Task: estimate the ML-r2SCAN result for CuP₂O₆ (copper(II) metaphosphate) in Cc.
Answer: valence-band hole effective mass 10.8 m_e

Task: estimate the ML-r²SCAN with HSE06 band edges result for the YIr₂/α-Ga₂O₃(112̄0) interface (remark: this method failed a lab check).
Answer: Schottky barrier to the conduction band 0.91 eV